Crystal  Space group  System  Theory  Defect formation energy E_form of a closely spaced antisite pair [eV]
TiRh4In  F-43m  In and Ti on each other's sites, charge: 0  ML-r²SCAN  0.26
Ba4HfO12Zr3  I4mm  one hafnium and one zirconium atom with their lattice sites swapped, charge: 0  ML-r²SCAN  -0.08
Ca2S3Sr  Immm  one strontium and one sulfur atom with their lattice sites swapped, charge: 0  ML-r2SCAN+rVV10  9.32
AlFe3Sn2  R3m  Al and Fe on each other's sites, charge: 0  ML-r²SCAN  0.51